Surrogate-model predictions

We ran ML-predicted r2SCAN+rVV10 on a film of orthorhombic YSi(001) on hexagonal MgB2(10-11) and found that its work of separation is 1.87 J/m².
When a film of B2 VTc(110) on fcc Al(110) is calculated with ML-predicted r2SCAN+rVV10, the work of separation is 3.78 J/m².
When Pt(111) bonded to Ta-terminated Ta2AlC(0001) is calculated with ML-predicted r2SCAN+rVV10 (remark: this method has passed no lab check, and failed one on pairs that react), the work of separation is 6.01 J/m².
When a film of monoclinic CuAl(11-2) on tetragonal Cu2ZnGeSe4(101) is calculated with ML-predicted r2SCAN+rVV10 (remark: this method failed a lab check: work of separation), the work of separation is 1.55 J/m².
When P21/m MoTe2(001) on P3121 BeF2(01-11) is calculated with ML-predicted r2SCAN+rVV10 (remark: this method failed a lab check: work of separation), the work of separation is 0.23 J/m².
We ran ML-predicted r2SCAN+rVV10 on a film of cubic ScPt3(110) on hexagonal Ru(10-11) and found that its work of separation is 4.44 J/m².
When a film of trigonal MgBr2(0001) on rhombohedral RbDyO2(10-11) is calculated with ML-predicted r2SCAN+rVV10, the work of separation is 0.19 J/m².
When a film of monoclinic La2Si2O7(001) on cubic Ge(111) is calculated with ML-predicted r2SCAN+rVV10, the work of separation is 1.08 J/m².
We ran ML-predicted r2SCAN+rVV10 on a film of rhombohedral KErTe2(0001) on rhombohedral MgAl2Se4(0001) and found that its work of separation is 0.17 J/m².
We ran ML-predicted r2SCAN+rVV10 on a film of orthorhombic TlI(010) on hexagonal CdS(10-10) and found that its work of separation is 0.36 J/m².
When a film of cubic Fe(110) on cubic Mg3NF3(100) is calculated with ML-predicted r2SCAN+rVV10 (remark: this method failed a lab check: work of separation), the work of separation is 1.31 J/m².
We ran ML-predicted r2SCAN+rVV10 on a film of fcc Rh(111) on rhombohedral Al2O3(01-12) (remark: this method failed a lab check: work of separation) and found that its work of separation is 1.72 J/m².
We ran ML-predicted r2SCAN+rVV10 on a film of rhombohedral InSe(0001) on cubic Rb2SnCl6(110) and found that its work of separation is 0.16 J/m².
When a film of orthorhombic Ir2Si(010) on cubic ThN(100) is calculated with ML-predicted r2SCAN+rVV10, the work of separation is 3.21 J/m².
When a film of C15 YNi2(110) on tetragonal SrMoO4(112) is calculated with ML-predicted r2SCAN+rVV10 (remark: this method failed a lab check: work of separation), the work of separation is 1.54 J/m².
We ran ML-predicted r2SCAN+rVV10 on a film of hexagonal K3P(10-10) on tetragonal MnF2(100) and found that its work of separation is 0.85 J/m².